Estimates, from a fitted model

Each compound, then its ML-estimated band gap energy [eV]
EuSe0.5Te0.5 (Fm-3m): 2.08
Ba0.96Cu0.04S: 3.24
Rb₂Mg₂AgN₇O₁₅: 2.80
Rb2Ag0.85Cu0.15SbBr6: 2.01
In₂FeSe₀.₁S₃.₉: 1.40
Na8Gd3Co3O12: 2.54
Ba3Sn0.63Bi2.37Se8: 0.73
Li₆Eu₄W₃S₅O₃₀: 2.61
C₃O₄ (P-42₁c): 4.22
Li₆Y₃Ag₃Au₂O₁₂: 2.32
NaLuTe₂O₆: 3.93
Tl0.385Cu0.165Ag0.4InTe2: 0.72
ZnW₀.₁₅Mo₀.₈₅O₄: 3.59
KTa₀.₉₃Nb₀.₀₇O₃: 3.45
Zn₀.₉₉Cd₀.₀₁O: 3.18
ZnSn₀.₇₅Ge₀.₂₅P₂: 1.70